# Output of a DFT surrogate for real and hypothetical materials

According to ML-r2SCAN+rVV10, Mg and Zn on each other's sites in Mg3ZnTe4 [P-43m] (charge: 0) has a swap energy ΔE_swap for two nearby atoms of -0.08 eV.
According to ML-r2SCAN, As/Rh site exchange in γ-SrRh₂As₂ (charge: 0) has a swap energy ΔE_swap for two nearby atoms of 2.57 eV.